According to ML-r2SCAN+rVV10 with HSE06 band edges, Fd-3m La2Hf2O7(110) on F-43m InP(110) has a valence band offset of the film with respect to the substrate of -2.24 eV. At the ML-r2SCAN+rVV10 with HSE06 band edges level, R-3m KNdTe2(10-14) on C2/c Y2SiO5(10-1) (remark: 4f levels left out) shows a valence band offset of the film with respect to the substrate of 3.36 eV. At the ML-r2SCAN+rVV10 with HSE06 band edges level, Pnma La2TiO5(001) on Fm-3m PbSe(100) shows a valence band offset of the film with respect to the substrate of -2.65 eV. At the ML-r2SCAN+rVV10 with HSE06 band edges level, a film of rhombohedral LaCuO2(01-12) on rhombohedral aluminum fluoride (0001) shows a valence band offset of the film with respect to the substrate of 5.70 eV. At the ML-r2SCAN+rVV10 with HSE06 band edges level, R-3 BiI3(0001) on Fd-3m Ge(110), fit 3 shows a valence band offset of the film with respect to the substrate of -2.15 eV. At the ML-r2SCAN+rVV10 with HSE06 band edges level, P-3m1 SrZn2P2(0001) on R-3m LiRhO2(0001) shows a valence band offset of the film with respect to the substrate of 1.10 eV. At the ML-r2SCAN+rVV10 with HSE06 band edges level, Fddd Ag2SO4(011) on I4/mmm Na2HgO2(001) shows a valence band offset of the film with respect to the substrate of -0.42 eV. According to ML-r2SCAN+rVV10 with HSE06 band edges, a film of cubic cadmium telluride (110) on rhombohedral antimony triiodide (01-12) has a valence band offset of the film with respect to the substrate of 0.80 eV.